Estimates, from a fitted model

Under ambient conditions, HfPtV has an ML-estimated characteristic Debye temperature of 400 kelvin.
Chapter 3 focuses on Al0.19B0.81N, with an ML-estimated thermal conductivity of 786 W/(m K).